# Predictions of a model fitted to DFT for possibly hypothetical materials

[ML-r2SCAN+rVV10] Pd(111) on Zr-ended Zr2SnC(0001) (211 MAX structure) (remark: this method failed a lab check): W_sep = 5.37 J/m²
[ML-r2SCAN+rVV10] Pd2Si(11−21) (Fe2P structure) covered by In(101) (remark: this method failed a lab check): W_sep = 1.92 J/m²
[ML-r2SCAN+rVV10] TaN-ended Ta2N(10−11) (ε-Fe2N structure) covered by Ru(0001) (remark: this method failed a lab check): W_sep = 3.71 J/m²
[ML-r2SCAN+rVV10] PbWO4(101) (scheelite structure) covered by Rh(111) (remark: this method failed a lab check): W_sep = 0.87 J/m²
[ML-r2SCAN+rVV10] B-ended HfB2(0001) (aluminium diboride structure) covered by Ir(001) (remark: this method failed a lab check): W_sep = 5.67 J/m²
[ML-r2SCAN+rVV10] TiN(001) on Pd-ended PdCoO2(0001) (delafossite structure) (remark: this method failed a lab check): W_sep = 3.55 J/m²
[ML-r2SCAN+rVV10] BaO-ended BaTiO3(001) (cubic perovskite structure) covered by Sr(001) (remark: this method failed a lab check): W_sep = 0.79 J/m²
[ML-r2SCAN+rVV10] CoAl(110) on V-ended SrVO3(001) (cubic perovskite structure) (remark: this method failed a lab check): W_sep = 1.89 J/m²
[ML-r2SCAN+rVV10] NaTaO3(001) (orthorhombic perovskite structure) covered by Mg(0001) (remark: this method failed a lab check): W_sep = 0.96 J/m²
[ML-r2SCAN+rVV10] Mo-ended Mo2B(001) (CuAl2 structure) covered by Zn(0001) (remark: this method failed a lab check): W_sep = 3.33 J/m²
[ML-r2SCAN+rVV10] YVO4(100) (zircon structure) covered by TiAl(101) (remark: this method failed a lab check): W_sep = 1.42 J/m²
[ML-r2SCAN+rVV10] Si2N2O(010) (sinoite structure) covered by CoAl(110) (remark: this method failed a lab check): W_sep = 2.19 J/m²
[ML-r2SCAN+rVV10] Mo-ended Mo2B(001) (CuAl2 structure) covered by Cr(110) (remark: this method failed a lab check): W_sep = 4.88 J/m²
[ML-r2SCAN+rVV10] CdF2(110) (fluorite structure) covered by Sn(100) (remark: this method failed a lab check): W_sep = 0.71 J/m²
[ML-r2SCAN+rVV10] CaZrO3(001) (orthorhombic perovskite structure) covered by Ta(110) (remark: this method failed a lab check): W_sep = 2.23 J/m²
[ML-r2SCAN+rVV10] Tl(0001) on TiAl-ended Ti3AlC(111) (antiperovskite structure) (remark: this method failed a lab check): W_sep = 1.98 J/m²